A fitted model's guesses for real and hypothetical materials:

[ML-DFT-r2SCAN] CsCr2S4 [P2/m]: magnitude of the spin polarization at the Fermi level = 85.6 %
[ML-DFT-r2SCAN] BaCu4Al6 [P-6m2]: elastic modulus c11 = 162 GPa